Task: estimate the ML-r²SCAN result for La₃O₁₄Sc₅Zr in No. 150.
Answer: estimated direct band gap with SOC 4.45 eV

Q: What does ML-r²SCAN give for MgMn₄Si₃Sr₂ in No. 115?
A: The fraction of incident sunlight absorbed by an opaque specimen is 53.0 %.

Task: estimate the ML-r²SCAN result for AgAuCaZn₂ in No. 44.
Answer: R at λ = 550 nm 78.9 %

Q: What does ML-r2SCAN with HSE06 band edges give for a Hf₅Ge₃/4H-SiC(0001̄) Schottky contact (remark: this method failed a lab check)?
A: The E_F − E_v at the interface is 1.90 eV.

Q: What does ML-r²SCAN give for Nb₂Ni₂Ru in No. 127?
A: The imaginary part of the interband dielectric function at 1 eV is 40.8.

Q: What does ML-r²SCAN give for the GaNiSe₇Tb₃ (101̄0) surface in No. 173 (remark: 4f levels left out)?
A: The estimated energy gap at the surface is 0.90 eV.

Q: What does ML-r²SCAN give for FeTaTi in No. 74?
A: The transverse contraction ratio is 0.284.

Task: estimate the ML-r2SCAN+rVV10 result for BaCa2P2 in P-3m1.
Answer: Debye characteristic temperature from the first moment of the phonon spectrum 326 K

Q: What does ML-r2SCAN+rVV10 give for KSnP in P63mc?
A: The DOS effective mass m*_DOS (holes) is 1.44 mₑ.

Task: estimate the ML-r²SCAN result for O₂P₂Y in No. 129.
Answer: ρλ 24.4 ×10⁻¹⁶ Ω m²

Task: estimate the ML-r2SCAN+rVV10 shifted to the HSE06 gap result for Ag₂RbSb in No. 59.
Answer: zero-frequency electronic refractive index 3.04

Task: estimate the ML-r2SCAN+rVV10 result for rhombohedral B₁₃C₂(0001) on top of cubic LaPt₂(110).
Answer: contact potential difference 1.99 eV